{"formula": "hexagonal As2 O6 Sr1", "sg": "P6_3/mcm", "case": "strontium vacancy", "xc": "ML-PBE0", "remark": "further charges may be stable", "transition level above valence band (+1/0) [eV]": 1.45}